Estimated by a model fitted to DFT

We ran ML-estimated r2SCAN+rVV10 on YPt2(110)/HfSiS(001) and found that its W_sep is 1.2 J m-2.
When Sc3InN(110)/NdSb(100) is calculated with ML-estimated r2SCAN+rVV10, the W_sep is 1.3 J m-2.